{"compound": "MgZr(InO3)2", "space_group": "R-3", "method": "ML-r2SCAN", "Fröhlich coupling constant α for holes": 4.3}
{"compound": "Ga2BaTe4", "space_group": "P4/nbm", "method": "ML-r²SCAN+rVV10 and r²SCAN", "Fröhlich coupling constant α for holes": 0.88}
{"compound": "Ba6Ni7Br26", "space_group": "Immm", "method": "ML-r2SCAN", "Fröhlich coupling constant α for holes": 5.8}
{"compound": "Mo3Ga2Dy6Sr3O21", "space_group": "R-3", "method": "ML-r2SCAN", "Fröhlich coupling constant α for holes": 4.7}
{"compound": "Al6TiBa2O16", "space_group": "P321", "method": "ML-r2SCAN", "Fröhlich coupling constant α for holes": 7.4}
{"compound": "Ca3SiTe", "space_group": "Imma", "method": "ML-r2SCAN", "Fröhlich coupling constant α for holes": 0.86}
{"compound": "ZrY4Se3O17", "space_group": "Pnma", "method": "ML-r2SCAN", "Fröhlich coupling constant α for holes": 7.6}
{"compound": "Cs2Se3", "space_group": "Cmc21", "method": "ML-r²SCAN+rVV10 and r²SCAN", "Fröhlich coupling constant α for holes": 4.3}